- Al2Hf5O13 [P1]: ML-HSE06 predicted least direct gap 6.09 eV
- ordered Mg0.25Cd0.5Zn0.25Se [I-42m]: ML-r²SCAN+rVV10 predicted least direct gap 1.69 eV
- Cs2Rb4Na2PtO6 [R-3]: ML-r²SCAN predicted least direct gap 1.51 eV
- Mg3CrN4 [Pmn21]: ML-HSE06 predicted least direct gap 3.11 eV